Estimates from a network trained on simulations for known or invented materials:

crystal; symmetry; case; functional; remark; result
Mg3BeSi8C10; P422; (310) surface; ML-DFT-r2SCAN; -; E_vac − E_VBM 4.34 eV
Ru2Rh3Pt4; C2/m; (110) surface; ML-DFT-r2SCAN; -; WF 4.99 eV
β-Al₁.₂₅In₀.₅Ga₀.₂₅O₃/β-Al₀.₂₅In₀.₂₅Ga₁.₅O₃ on β-Al₁.₂₅Ga₀.₇₅O₃(001); -; -; an ML model of a dielectric-dependent hybrid + spin-orbit coupling; this method failed a lab check; VBM of β-Al₁.₂₅In₀.₅Ga₀.₂₅O₃ relative to β-Al₀.₂₅In₀.₂₅Ga₁.₅O₃ -0.09 eV
Eu/diamond(111) Schottky junction; -; -; ML-r²SCAN with HSE06 band edges; this method failed a lab check; Schottky barrier Φ_n 3.84 eV
Sc₂NbW₃S₁₃; Pmm2; (110) surface plane; ML-r²SCAN+rVV10; -; WF 5.69 eV
1L MoSi₂N₄ on a Nb(110) electrode; -; -; ML-r²SCAN+rVV10; -; rigid work of separation 0.49 J m⁻²
Ca₆Ag₅Ga; P4/nmm; -; ML-DFT-r2SCAN; -; intraband plasma frequency 5.01 eV
Ti₃V₄Mo₂; C2/m; -; ML-DFT-r2SCAN; -; predicted E_g 0.00 eV
melt-quenched amorphous 83.7SiO₂–16.3Ta₂O₅ (mol%); -; -; ML-DFT-r2SCAN; a learned potential made the glass; formation energy -2.92 eV/atom
Ba₆NaHf₃Mo₆O₂₆; I4/mmm; -; ML-r²SCAN+U and HSE06; -; ion-clamped dielectric constant 5.76
L12 HfIr₃(110)/cubic Si(110) junction; -; -; ML-r²SCAN+rVV10; this method failed a lab check; work of separation (WoS) 5.13 J m⁻²
MnO₂; P2₁; (10-5) surface plane; ML-r²SCAN+rVV10; -; γ_surf 1.51 J m⁻²
InGa2Sn; Pmmn; -; ML-DFT-r2SCAN; -; intraband plasma frequency 8.31 eV
CaMg₃Be₃Cd₆Te₁₃; P4₂/mnm; Be–Cd antisite pair, charge: 0; ML-r²SCAN+rVV10; -; energy cost of swapping two nearby atoms 0.02 eV
AlVCuRh₃; P-62c; (11-20) surface plane; ML-DFT-PBEsol; -; WF 4.75 eV
Pd/3C-SiC(100) Schottky junction; -; -; ML-r²SCAN with HSE06 band edges; this method failed a lab check; Schottky barrier Φ_n 0.71 eV
GdCoO3; R-3c; -; ML-DFT-r2SCAN; -; electron effective mass m* 1.16 m₀
film of rhombohedral PdCoO₂(01-15) on rhombohedral TlSe(0001); -; -; ML-r²SCAN+rVV10 with HSE06 band edges; this method failed a lab check; Schottky barrier Φ_n -0.05 eV
Mg₂Ti₄GaSb₅O₂₄; P-1; -; ML-r²SCAN, over all directions; -; electron effective mass m* 1.48 m₀
a-Al₃₁Ag₆₉; -; -; ML-r²SCAN+rVV10; a learned potential made the glass; formation energy -0.02 eV/atom
Ni₃Sn₄/BP(001) Schottky junction; -; -; ML-r²SCAN with HSE06 band edges; this method failed a lab check; Schottky barrier Φ_n 1.28 eV
melt-quenched amorphous Si₀.₆₆Ba₀.₃₁P₀.₀₃O₁.₃₇N₀.₂₂₃; -; -; ML-DFT-r2SCAN; a learned potential made the glass; static relative permittivity 8.7
BaFeS₂O; C2/m; -; ML-DFT-r2SCAN; -; E_f -1.60 eV/atom
monoclinic CuAl(001)/rock-salt LiI(100) junction; -; -; ML-r²SCAN+rVV10; this method failed a lab check; work of separation (WoS) 0.52 J m⁻²